Values estimated by a neural network for known or invented materials (not first-principles results).

ML-RPBE run on Ru3Ho2Ge5 (Ibam), (130) facet finished: adsorption energy of C by RPBE = 2.35 eV
ML-r2SCAN run on FeSc2GeC (P4/mmm), (111) facet finished: adsorption energy of O by r2SCAN = -2.49 eV
an ML model of the study of adsorption in HSE06 (starting from r²SCAN's structures) run on CoTi2O5 (Cmcm), (023) surface finished: adsorption energy of H2O by HSE06 = -0.66 eV
ML-RPBE run on MgYB5O10 (P2_1/c), (10-1) facet finished: adsorption energy of H2O by RPBE = -0.77 eV
an ML model of the study of adsorption in HSE06 (starting from r²SCAN's structures) run on Pd (C2/m), (11-2) facet finished: adsorption energy of Cl by HSE06 = -0.70 eV
ML-RPBE run on Ti4CoBi2 (I4/mcm), (101) surface finished: adsorption energy of O by RPBE = -2.60 eV
an ML model of the study of adsorption in HSE06 (starting from r²SCAN's structures) run on Mg2CaBa (Pmma), (101) facet finished: adsorption energy of Cl by HSE06 = -2.78 eV
an ML model of the study of adsorption in HSE06 (starting from r²SCAN's structures) run on Tm2Au3Ge5 (Ibam), (101) surface finished: adsorption energy of S by HSE06 = -1.17 eV